Estimated by a model fitted to DFT

Nb(100) [Im-3m] deposited on AgInTe2(001) [I-42d]; surrogate r2SCAN+rVV10 (remark: this method failed a lab check: work of separation); ideal work of separation (W_sep) 2.5 J m-2
SrHg(110) [Pm-3m] deposited on Nb2GaC(0001) [P63/mmc]; surrogate r2SCAN+rVV10; ideal work of separation (W_sep) 2.4 J m-2